compound & symmetry & case & theory & surface energy per unit area [J/m^2] \\
\hline
LaSc2Pd & P4/mmm & (112) surface & ML-r2SCAN & 1.03 \\